# Values estimated by a neural network (not first-principles results)

| Compound | Space group | Method | Static electronic birefringence |
|---|---|---|---|
| triclinic CdSnGeI6 | P1 | ML-r2SCAN shifted to the HSE06 gap + SOC | 0.108 |
| tetragonal Y4O4ICl3 | P4mm | ML-r2SCAN shifted to the HSE06 gap + SOC | 0.073 |